# Predictions of a model fitted to DFT for real and hypothetical materials (not first-principles results)

R-3m NaLuS2 (0001) deposited on Cmcm SnSe (010), lattice match 2 by ML-r²SCAN+rVV10 with HSE06 band edges => conduction-band edge of NaLuS2 above that of SnSe 2.0 eV